Approximate values from a learned model

Calculations on Sn$_4$Al$_4$Ca$_3$ [I$\bar{4}$3m] with ML-r²SCAN yield a product of electrical resistivity ρ and carrier mean free path λ of 46 ×10⁻¹⁶ Ω m².
Calculations on HfZrV2N2 [Fm-3m] with ML-r²SCAN yield a product of electrical resistivity ρ and carrier mean free path λ of 16 ×10⁻¹⁶ Ω m².
Calculations on Ba2Zn3In2Ni2Sn [Pm-3] with ML-r²SCAN yield a product of electrical resistivity ρ and carrier mean free path λ of 25 ×10⁻¹⁶ Ω m².
Calculations on Ir$_4$CuAl$_3$Sc$_3$MgY$_2$ [Pm] with ML-r²SCAN yield a product of electrical resistivity ρ and carrier mean free path λ of 18 ×10⁻¹⁶ Ω m².
Calculations on Au$_8$CoHf$_2$ [P4/mmm] with ML-r²SCAN yield a product of electrical resistivity ρ and carrier mean free path λ of 22 ×10⁻¹⁶ Ω m².
With ML-r²SCAN, we obtain for In2Co2Cu3Ge9 [R3m] a product of electrical resistivity ρ and carrier mean free path λ of 19 ×10⁻¹⁶ Ω m².
Calculations on ordered Zr$_3$Al$_{3.5}$Ga$_{3.5}$PtAu [Fmmm] with ML-r²SCAN yield a product of electrical resistivity ρ and carrier mean free path λ of 27 ×10⁻¹⁶ Ω m².
Calculations on Rh$_2$Pd$_5$Cu$_4$Al$_3$Ca$_3$ [R3] with ML-r²SCAN yield a product of electrical resistivity ρ and carrier mean free path λ of 20 ×10⁻¹⁶ Ω m².
Calculations on SrZrSb [P4/nmm] with ML-r2SCAN+rVV10 yield a product of electrical resistivity ρ and carrier mean free path λ of 48 ×10⁻¹⁶ Ω m².
Calculations on Cu$_{13}$Ni$_5$Ge$_4$Au [R$\bar{3}$m] with ML-r²SCAN yield a product of electrical resistivity ρ and carrier mean free path λ of 12 ×10⁻¹⁶ Ω m².
With ML-r²SCAN, we obtain for Ba3Si2Ag2Zn4 [P-3m1] a product of electrical resistivity ρ and carrier mean free path λ of 29 ×10⁻¹⁶ Ω m².
Calculations on AlSmGe [I4$_1$md] with ML-r²SCAN yield a product of electrical resistivity ρ and carrier mean free path λ of 131 ×10⁻¹⁶ Ω m².